Estimated by a model fitted to DFT

ML-predicted r²SCAN+rVV10 run on Ce(001)/SiO2(001) (α-cristobalite type) interface (remark: this method failed a lab check: a work of adhesion's change between two substrates) finished: work of separation = 2.88 J/m2
ML-predicted r²SCAN+rVV10 run on I4/mmm NbGa3(101) on P-31m SrSb2O6(10-11) (remark: this method failed a lab check: work of separation) finished: work of separation = 2.17 J/m2
ML-predicted r²SCAN+rVV10 run on P4/mmm TiAl(101) on R-3m RbDyS2(10-14) (remark: this method failed a lab check: work of separation) finished: work of separation = 1.37 J/m2
ML-predicted r²SCAN+rVV10 run on Cmc21 BaMgF4(010)/P-4m2 InGaP2(112) [zincblende (110)] finished: work of separation = 0.62 J/m2
ML-predicted r²SCAN+rVV10 run on Zr(0001)/N-terminated ε-Fe2N-type Ta2N(−12−11) interface (remark: this method has passed no lab check, and failed one on pairs that react) finished: work of separation = 4.74 J/m2
ML-predicted r²SCAN+rVV10 run on Pm-3m BaZrO3(100)/I4/mmm Ca4Sb2O(001) finished: work of separation = 0.89 J/m2
ML-predicted r²SCAN+rVV10 run on P4/nmm BaHI(001)/Pnma GeSe(100) finished: work of separation = 0.2 J/m2
ML-predicted r²SCAN+rVV10 run on P42/nmc Nb4O5(201)/Pm-3n V3Sn(111) finished: work of separation = 3.44 J/m2